Neural-network predictions for real and hypothetical materials (not first-principles results):

When Y2Ti2O7(100) covered by SrSb2O6(10-12) is calculated with ML-r2SCAN+rVV10 with HSE06 band edges, the valence offset (film less substrate) is -0.9 eV.
When Si(110) covered by Ca3AsN(110), fit 2 is calculated with ML-r2SCAN+rVV10 with HSE06 band edges, the valence offset (film less substrate) is 0.2 eV.
We ran ML-r2SCAN+rVV10 with HSE06 band edges on I-42d AgGaTe2(101) on P4/nmm BaHBr(001) and found that its valence offset (film less substrate) is 1.2 eV.
When triclinic HfZrO4(110) [baddeleyite (110)] covered by RbPrSe2(10-14) is calculated with ML-r2SCAN+rVV10 with HSE06 band edges (remark: 4f levels left out), the valence offset (film less substrate) is 2.1 eV.
We ran ML-r2SCAN+rVV10 with HSE06 band edges on P63mc BeO(10-10) on R-3m B(11-20) and found that its valence offset (film less substrate) is -5.5 eV.
We ran ML-r2SCAN+rVV10 with HSE06 band edges on ZnTe(110) covered by AlInAs2(001) [zincblende (100)] and found that its valence offset (film less substrate) is 0.1 eV.
We ran ML-r2SCAN+rVV10 with HSE06 band edges on C2/m Ga4GeO8(001) on R3m GeTe(11-20) and found that its valence offset (film less substrate) is -3.8 eV.
When cubic C(110) covered by CdP2(010) is calculated with ML-r2SCAN+rVV10 with HSE06 band edges, the valence offset (film less substrate) is 0.4 eV.
When SrTiN2(001) covered by GaSb(110) is calculated with ML-r2SCAN+rVV10 with HSE06 band edges, the valence offset (film less substrate) is 0.3 eV.
We ran ML-r2SCAN+rVV10 with HSE06 band edges on Sr3V2O8(01-12) covered by AlGa3N4(010) [wurtzite (11-20)] and found that its valence offset (film less substrate) is 1.9 eV.
When SnSe(010) [Cmcm] covered by YSF(10-10) is calculated with ML-r2SCAN+rVV10 with HSE06 band edges, the valence offset (film less substrate) is -2.7 eV.
When AlP(110) covered by CaCN2(01-12) is calculated with ML-r2SCAN+rVV10 with HSE06 band edges, the valence offset (film less substrate) is -1.8 eV.
We ran ML-r2SCAN+rVV10 with HSE06 band edges on ZnCr2O4(110) covered by Cu2O(110) and found that its valence offset (film less substrate) is 1.5 eV.
We ran ML-r2SCAN+rVV10 with HSE06 band edges on hexagonal MoTe2(0001) covered by CdCl2(0001) and found that its valence offset (film less substrate) is -3.7 eV.
When cubic CuI(110) covered by InGaAs2(100) [zincblende (110)] is calculated with ML-r2SCAN+rVV10 with HSE06 band edges, the valence offset (film less substrate) is 0.4 eV.
When BP(110) covered by hexagonal CdS(11-20), fit 2 is calculated with ML-r2SCAN+rVV10 with HSE06 band edges, the valence offset (film less substrate) is -1.2 eV.
We ran ML-r2SCAN+rVV10 with HSE06 band edges on P63mc BeO(10-10) on F-43m InP(110) and found that its valence offset (film less substrate) is -3.2 eV.
We ran ML-r2SCAN+rVV10 with HSE06 band edges on SnSb2Te4(0001) covered by trigonal Si3N4(10-10) and found that its valence offset (film less substrate) is -1.8 eV.
When IrSb3(110) covered by AlAs(110) is calculated with ML-r2SCAN+rVV10 with HSE06 band edges, the valence offset (film less substrate) is -1.0 eV.
We ran ML-r2SCAN+rVV10 with HSE06 band edges on KBr(110) covered by K2SnCl6(110) and found that its valence offset (film less substrate) is -1.3 eV.
When Li2AgSb(110) covered by AlGaAs2(100) [zincblende (110)] is calculated with ML-r2SCAN+rVV10 with HSE06 band edges, the valence offset (film less substrate) is -1.2 eV.
We ran ML-r2SCAN+rVV10 with HSE06 band edges on Fm-3m GeTe(110) on Cc Ga2Se3(010) and found that its valence offset (film less substrate) is 1.2 eV.
We ran ML-r2SCAN+rVV10 with HSE06 band edges on RbBr(110) covered by HfO2(010) [Pbca] and found that its valence offset (film less substrate) is -0.5 eV.
When tetragonal HfO2(001) covered by CaF2(111) is calculated with ML-r2SCAN+rVV10 with HSE06 band edges, the valence offset (film less substrate) is -1.9 eV.